Surrogate-model predictions

With surrogate r2SCAN+rVV10, we obtain for CaMg2Bi2 (0001) covered by PbS (100) a work of separation of 0.82 J/m2.

With surrogate r2SCAN+rVV10, we obtain for Sb2Se3 (100) covered by ErAuSn (110) a work of separation of 1.37 J/m2.

With surrogate r2SCAN+rVV10, we obtain for V3Si (100) covered by ZrSi2 (010) a work of separation of 4.3 J/m2.

With surrogate r2SCAN+rVV10, we obtain for Ir2Si (100) covered by ZrSi (010) a work of separation of 4.42 J/m2.

Calculations on DyCl3 (001) covered by TaN (11-20) [P-62m] with surrogate r2SCAN+rVV10 (remark: this method failed a lab check: work of separation) yield a work of separation of 0.33 J/m2.

Calculations on Nb3Si2 (110) covered by SrTl (110) with surrogate r2SCAN+rVV10 yield a work of separation of 2.51 J/m2.

With surrogate r2SCAN+rVV10, we obtain for SiC (110) [F-43m] covered by CrO2 (110) (remark: this method failed a lab check: work of separation) a work of separation of 2.65 J/m2.

Calculations on orthorhombic perovskite BaTiO3 (010) covered by V5Si3 (110) with surrogate r2SCAN+rVV10 (remark: this method failed a lab check: work of separation) yield a work of separation of 1.88 J/m2.